ML estimates for possibly hypothetical materials:

1. YZrO2N (space group Ibca): ML-DFT (r2SCAN) (remark: without LO-TO splitting) highest phonon wavenumber at q = 0 (without LO–TO splitting) 726 cm-1